Machine-learning estimates, not calculations

Within ML-predicted HSE06, Be on Hf's site next to interstitial Cr in monoclinic HfO2 (P21/c) (remark: shallow levels aren't counted) is found to have an E(+/0) - E_VBM of 2.81 eV.
The Li-vacancy pair (Li_i–V_N) in 2H-aluminium nitride was studied in surrogate HSE06 (remark: shallow levels aren't counted), where its E(+/0) - E_VBM equals 3.55 eV.